Learned estimates of DFT results for possibly hypothetical materials:

At the ML-DFT (r2SCAN) level, TiCrCoAs4W (No. 44) shows a C_abs/V of a small sphere in water (400–700 nm) of 11.2 μm²/μm³. At the ML-DFT (r2SCAN) level, Ti2NiPt3Sn4 (P-4m2) shows a C_abs/V of a small sphere in water (400–700 nm) of 13.3 μm²/μm³. According to ML-DFT (r2SCAN), La2Mg3GaCo2Pd2 (No. 115) has a C_abs/V of a small sphere in water (400–700 nm) of 21.3 μm²/μm³. According to ML-DFT (r2SCAN), Ti2Ta3Ir intermetallic (No. 194) has a C_abs/V of a small sphere in water (400–700 nm) of 13.4 μm²/μm³. At the ML-DFT (r2SCAN) level, the yttrium lead telluride Y2Pb2Te (No. 187) shows a C_abs/V of a small sphere in water (400–700 nm) of 13.4 μm²/μm³. At the ML-DFT (r2SCAN) level, Ti8WSnC8As2 (No. 164) shows a C_abs/V of a small sphere in water (400–700 nm) of 12.9 μm²/μm³. At the ML-DFT (r2SCAN) level, Pt3Ru4P4 (Immm) shows a C_abs/V of a small sphere in water (400–700 nm) of 11.9 μm²/μm³. According to ML-DFT (r2SCAN), VFe5Cu2 intermetallic (No. 72) has a C_abs/V of a small sphere in water (400–700 nm) of 12.6 μm²/μm³. At the ML-DFT (r2SCAN) level, SrYHf3TiPt4 (Cmcm) shows a C_abs/V of a small sphere in water (400–700 nm) of 19.3 μm²/μm³. At the ML-DFT (r2SCAN) level, NiAuAl2 intermetallic (No. 5) shows a C_abs/V of a small sphere in water (400–700 nm) of 12.3 μm²/μm³. At the ML-DFT (r2SCAN) level, Mg12Mn2Be2Al15Pt6 (No. 10) shows a C_abs/V of a small sphere in water (400–700 nm) of 14.3 μm²/μm³. At the ML-DFT (r2SCAN) level, ordered SrRh2Ge0.5Si0.5 (No. 164) shows a C_abs/V of a small sphere in water (400–700 nm) of 20.4 μm²/μm³. At the ML-DFT (r2SCAN) level, Sr4Al6Zn3Ga9Pd2 (No. 123) shows a C_abs/V of a small sphere in water (400–700 nm) of 12.8 μm²/μm³. At the ML-DFT (r2SCAN) level, UP2N (No. 55) shows a C_abs/V of a small sphere in water (400–700 nm) of 13.1 μm²/μm³. At the ML-DFT (r2SCAN) level, Ni2Zn3In2 intermetallic (No. 11) shows a C_abs/V of a small sphere in water (400–700 nm) of 13.6 μm²/μm³. At the ML-DFT (r2SCAN) level, Cr2Cu2Fe2GeSi (P-4m2) shows a C_abs/V of a small sphere in water (400–700 nm) of 13.5 μm²/μm³. At the ML-DFT (r2SCAN) level, BaMg3Ag intermetallic (No. 12) shows a C_abs/V of a small sphere in water (400–700 nm) of 21.9 μm²/μm³. According to ML-DFT (r2SCAN), LaSn8Ca4 (I4/mmm) has a C_abs/V of a small sphere in water (400–700 nm) of 18.7 μm²/μm³. At the ML-DFT (r2SCAN) level, KAu3Te4 (Pm-3n) shows a C_abs/V of a small sphere in water (400–700 nm) of 20.9 μm²/μm³. According to ML-DFT (r2SCAN), CoRhBi3 (Cmmm) has a C_abs/V of a small sphere in water (400–700 nm) of 13.3 μm²/μm³. According to ML-DFT (r2SCAN), MgPt4Bi (P6/mmm) has a C_abs/V of a small sphere in water (400–700 nm) of 14.7 μm²/μm³. According to ML-r²SCAN+rVV10, SrHfSb2 (R-3m) has a C_abs/V of a small sphere in water (400–700 nm) of 15.0 μm²/μm³. At the ML-DFT (r2SCAN) level, Zn2Pd9Sr intermetallic (No. 123) shows a C_abs/V of a small sphere in water (400–700 nm) of 18.1 μm²/μm³. At the ML-DFT (r2SCAN) level, TiPtPb intermetallic (No. 164) shows a C_abs/V of a small sphere in water (400–700 nm) of 12.4 μm²/μm³. According to ML-DFT (r2SCAN), Ba2Sc6Ga5Pt12Au2 (C2/c) has a C_abs/V of a small sphere in water (400–700 nm) of 17.2 μm²/μm³. At the ML-DFT (r2SCAN) level, CaAcPt4 intermetallic (No. 216) shows a C_abs/V of a small sphere in water (400–700 nm) of 16.7 μm²/μm³. At the ML-DFT (r2SCAN) level, AgPd2 intermetallic (No. 141) shows a C_abs/V of a small sphere in water (400–700 nm) of 19.5 μm²/μm³. At the ML-DFT (r2SCAN) level, the strontium gold tin antimonide Sr2Au3Sn4Sb (No. 115) shows a C_abs/V of a small sphere in water (400–700 nm) of 15.6 μm²/μm³. At the ML-DFT (r2SCAN) level, the barium rhodium carbide Ba4Rh3C5 (No. 12) shows a C_abs/V of a small sphere in water (400–700 nm) of 17.6 μm²/μm³. At the ML-r²SCAN+rVV10 level, CuHg8Cd3Te12 (P1) shows a C_abs/V of a small sphere in water (400–700 nm) of 7.74 μm²/μm³. According to ML-DFT (r2SCAN), Mg2Al30Zn7Ga7Cu7 (No. 164) has a C_abs/V of a small sphere in water (400–700 nm) of 5.57 μm²/μm³. At the ML-DFT (r2SCAN) level, Ba6Ga9Ag3SnPb3 (No. 8) shows a C_abs/V of a small sphere in water (400–700 nm) of 15.0 μm²/μm³.